Estimated by a model fitted to DFT

| Crystal | Theory | Remark | Result |
|---|---|---|---|
| hexagonal NbSe2(0001)/tetragonal Ta3B2(111) | surrogate r2SCAN+rVV10 | - | work of separation per unit area 2.2 J m-2 |
| orthorhombic MoP2(010)/fcc Pd(111) | surrogate r2SCAN+rVV10 | - | work of separation per unit area 3.2 J m-2 |
| L10 MnPt(110)/hexagonal LiPd(10-11) | surrogate r2SCAN+rVV10 | - | work of separation per unit area 3.03 J m-2 |
| trigonal SrZn2P2(0001)/rhombohedral RbSmS2(0001) | surrogate r2SCAN+rVV10 | - | work of separation per unit area 0.26 J m-2 |
| tetragonal Hf3Ge2(110)/cubic AlSb(110) | surrogate r2SCAN+rVV10 | this method failed a lab check: work of separation | work of separation per unit area 2.1 J m-2 |
| A15 Nb3Au(100)/SiO2(001) [P41212] | surrogate r2SCAN+rVV10 | this method failed a lab check: work of separation | work of separation per unit area 3.45 J m-2 |
| cubic ScPt3(100)/tetragonal SrNb4O6(001) | surrogate r2SCAN+rVV10 | - | work of separation per unit area 2.4 J m-2 |
| Ce(001) on Pb-ended PbTiO3(100) (tetragonal perovskite structure) | surrogate r2SCAN+rVV10 | this method failed a lab check: a work of adhesion's change between two substrates | interface separation energy 1.51 J m-2 |
| cubic TaN(100)/cubic V3Sb(100) | surrogate r2SCAN+rVV10 | - | work of separation per unit area 3.08 J m-2 |
| Pnnm Pd2B(010) on I-42d CuGaS2(101) | surrogate r2SCAN+rVV10 | this method failed a lab check: work of separation | work of separation per unit area 1.72 J m-2 |
| Fddd TiSi2(111) on Pm-3n Mo3Ge(100) | surrogate r2SCAN+rVV10 | - | work of separation per unit area 4.16 J m-2 |
| cubic ScAl3(100)/hexagonal YCu5(10-10) | surrogate r2SCAN+rVV10 | - | work of separation per unit area 2.99 J m-2 |